Formula & Symmetry & Theory & Transverse sound velocity [km s⁻¹] \\
\hline
Li6In9Si2Ge4Sb3 & P1 & ML-r²SCAN & 2.41 \\
H$_{9}$NS$_{3}$ & P$\bar{1}$, #2 & ML-r²SCAN & 2.07 \\
TcSeTe & P-3m1 & ML-r2SCAN+rVV10 & 1.98 \\
Y$_{2}$Sc$_{6}$Zn$_{5}$Si$_{6}$Sn$_{5}$ & C2/m, #12 & ML-r²SCAN & 3.05 \\
YInZn$_{14}$ & P31m, #157 & ML-r²SCAN & 2.22 \\
CrPd$_{2}$Au$_{9}$ & P4/mmm, #123 & ML-r²SCAN & 1.26 \\
BaFeGa$_{2}$Ge & P4/mmm, #123 & ML-r²SCAN & 2.56 \\
Ca2MgSnN & P4/mmm & ML-r²SCAN & 3.52 \\
Zr$_{5}$PtS$_{4}$ & I4/mmm, #139 & ML-r2SCAN+rVV10 & 2.89 \\
Hf$_{9}$Se$_{3}$N$_{10}$ & Aea2, #41 & ML-r²SCAN & 2.58 \\
ordered Sn$_{0.25}$Ge$_{0.5}$Si$_{0.25}$ & I$\bar{4}$2d, #122 & ML-r²SCAN & 3.16 \\
La$_{5}$MgGe$_{4}$ & P4/mmm, #123 & ML-r²SCAN & 2.18 \\
Sc$_{2}$Al$_{11}$V$_{11}$Pt$_{2}$ & Amm2, #38 & ML-r²SCAN & 3.68 \\
Ni$_{2}$Pd$_{2}$InBi & I$\bar{4}$2d, #122 & ML-r²SCAN & 1.72 \\
Nb$_{5}$S$_{2}$ & C2/c, #15 & ML-r²SCAN & 2.77 \\
SrY4Al & Pmma & ML-r²SCAN & 2.38 \\